Machine-learning estimates, not calculations

We ran ML-HSE06 hybrid DFT on the complex formed by a vanadium interstitial defect and tin substituting for titanium in rutile (TiO2) (remark: shallow levels aren't counted) and found that its transition level above valence band (+3/+2) is 2.02 eV.
When the Ca_Zn-Mn_Zn pair in wurtzite ZnO (P63mc) is calculated with ML-HSE06, the binding energy (positive if they attract) (Ca_Zn(0) + Mn_Zn(0) → Ca_Zn–Mn_Zn(0)) is 0.08 eV.
We ran surrogate HSE06 on the nearest-neighbour configuration of W substituting for Ge and W at a site normally held by Ge in argutite (GeO2) (remark: shallow levels aren't counted) and found that its ε(+4/+3) above the valence band maximum is 1.82 eV.
We ran ML-estimated HSE06 on N occupying one C site as a nearest neighbour of As at a site normally held by C in 3C-SiC and found that its binding energy (positive if they attract) (Fermi level at the valence band's top) is -0.41 eV.
When interstitially diffusing Co in charge state +2 in Cu2O (Pn-3m) (cuprite) is calculated with ML-r2SCAN, the migration barrier is 0.64 eV.
When the Ge-on-Si substitution in the first coordination shell of Li at an interstitial site in α-quartz SiO2 (P3221) is calculated with estimated HSE06 (remark: shallow levels aren't counted), the thermodynamic charge transition level (+1/-1) from the valence band is 5.45 eV.
When Ca_i [+2] in YF3 (Pnma) (orthorhombic) is calculated with ML-predicted HSE06, the migration barrier is 1.56 eV.
We ran surrogate HSE06 on a complex of Te substituting for N and a N interstitial in wurtzite GaN and found that its binding energy of the +1 complex is -0.35 eV.
We ran estimated HSE06 on arsenic replacing a germanium atom next to substitutional arsenic on the germanium sublattice in SiGe, ordered as zinc blende (the real alloy is random) (remark: shallow levels aren't counted) and found that its transition level for +1/0 relative to the VBM is 1.05 eV.
When a Zn atom occupying a Sn site paired with a F atom at an interstitial site in rutile SnO2 is calculated with ML-estimated HSE06, the neutral complex dissociation energy is 0.91 eV.
We ran ML-estimated HSE06 on interstitial Ni beside Fe in place of one Al atom in wurtzite AlN and found that its binding energy (positive if they attract) (Fermi level at the conduction band's bottom) is 0.65 eV.
When La on Hf's site next to interstitial Li in HfZrO4 (Pc) (an ordered alloy) is calculated with ML-estimated HSE06 (remark: shallow levels aren't counted), the position of the 0/-2 level above the VBM is 5.24 eV.
We ran ML-r2SCAN on Si-site Mo with an adjacent Si vacancy in TiSi2 (Fddd) (C54) and found that its migration barrier is 1.92 eV.
We ran estimated HSE06 on the Sn-on-Si substitution in the first coordination shell of an interstitial F atom in orthorhombic Si2N2O (remark: shallow levels aren't counted) and found that its transition level below conduction band (-1/-3) is 1.06 eV.
When the Mn-on-B substitution immediately neighbouring Sr on the B sublattice in cubic BN is calculated with estimated HSE06, the energy released by the reaction Mn_B(+1) + Sr_B(+1) → Mn_B–Sr_B(+2) is 1.01 eV.
When La on Hf's site next to interstitial O in monoclinic HfO2 is calculated with surrogate HSE06 (remark: shallow levels aren't counted), the transition level above valence band (+1/0) is 1.22 eV.